Rough figures, taken from calculations and perturbed at random

With approximate HSE06, we obtain for Ba on Hf's site next to interstitial F in monoclinic HfO2 (P21/c) (remark: Ba_Hf–F_i can rearrange into a lower defect; the host may rearrange around Ba_Hf(0); F_i can rearrange into a lower defect) a binding energy (positive if they attract) (Ba_Hf(0) + F_i(-1) → Ba_Hf–F_i(-1)) of 2.14 eV.